Properties predicted by machine learning for real and hypothetical materials

We ran ML-r2SCAN+U on Ba4GdCo3O12 in Cm and found that its valence-band hole effective mass is 4.9 m_0. When a crystalline Pt3ZrN4 gate electrode on a-ZrO2 is calculated with ML-r²SCAN (remark: a learned potential made the glass), the unrelaxed W_ad is 2.19 J/m2. When Sc3Cr4Al5 in No. 47 is calculated with ML-r²SCAN, the predicted bandgap is 0.00 eV. When Rb2Y2V3PO14 in No. 14 is calculated with ML-r²SCAN, the valence-band hole effective mass is 14.7 m_0. When Na3Au5S4 (0001) in No. 166 is calculated with ML-r²SCAN, the ionisation energy is 4.45 eV. When amorphous Te67La28Zr5 oxide is calculated with ML-r2SCAN+rVV10 (remark: a learned potential made the glass), the ρ is 5.58 g/cm3. We ran ML-r2SCAN on a learned potential's paths on O migration by the vacancy mechanism in Sr12P6O in R-3 (path: the easiest) and found that its diffusion energy barrier is 2.53 eV. When non-crystalline silicon gallium oxynitride (Si0.86Ga0.14O0.717N0.809) is calculated with ML-r2SCAN with HSE06's shift (remark: a learned potential made the glass; this method failed a lab check), the predicted Tauc-plot optical bandgap is 4.62 eV. When Re(0001) on a SrF2(111) (fluorite structure) substrate is calculated with ML-r2SCAN+rVV10 with HSE06 band edges, the n-type barrier height is 3.38 eV. When non-crystalline Te0.78Ga0.14S0.08 is calculated with ML-r2SCAN+rVV10 (remark: a learned potential made the glass), the Young's modulus (Y) is 21.3 GPa. When interstitial In (In_{i}) diffusion in BaGeIn4 in No. 51 (path: the easiest) is calculated with ML-r2SCAN on a learned potential's paths, the diffusion energy barrier is 0.18 eV. We ran ML-r²SCAN on a Ti3Co gate electrode on a-ZrO2 (remark: a learned potential made the glass; this method failed a lab check) and found that its EWF is 3.74 eV. We ran ML-r²SCAN on La3Ce3Pt2Cu in No. 189 and found that its rigidity modulus is 17.1 GPa. When LaGaSe2 in No. 19 is calculated with ML-r²SCAN, the valence-band hole effective mass is 0.45 m_0. We ran ML-r2SCAN+U and HSE06 on Ba6Ta3Fe3Ni10S2O26 in No. 9 and found that its low-frequency dielectric constant is 16.3. When Tm2Ge2O7 in No. 221 is calculated with ML-r²SCAN, the low-frequency dielectric constant is 20.3.